ML-r2SCAN meta-GGA gives amorphous Al2O3-SrO (30.5 mol% SrO, balance Al2O3) (remark: a learned potential made the glass) a static dielectric constant of 9. ML-r²SCAN+D3 gives amorphous Ge32Se32As24Te12 (remark: a learned potential made the glass) a predicted gap without tail states of 1.3 eV. ML-r2SCAN meta-GGA gives the (102) Al2 Be3 P4 surface in I-42m (from the bulk band edges) an ionization potential of 5.5 eV. ML-r2SCAN meta-GGA gives the (111) Ag3 Na1 S2 surface in Fd-3m an ionization potential of 4.5 eV. ML-r2SCAN meta-GGA gives Hf5Sb4 in P63/mcm a mean linear thermal expansion at 300 K of 11 ppm/K. ML-r²SCAN+U gives Be and Sr on each other's sites in Be7 O24 Pd7 Sr2 in P4/mmm (charge: 0) an energy to exchange two nearby atoms of 4.8 eV. ML-r2SCAN meta-GGA predicts that Co4 Fe8 Mg3 Sn4 in I-4m2 has an energy of formation of 0.1 eV per atom. ML-r²SCAN with HSE06's shift gives amorphous Y2O3-Ta2O5-ZrO2-SiO2 (26.7 mol% ZrO2, 23.3 mol% Ta2O5 and 6.7 mol% SiO2, balance Y2O3) (remark: a learned potential made the glass; this method failed a lab check) a predicted Tauc gap of 5.1 eV.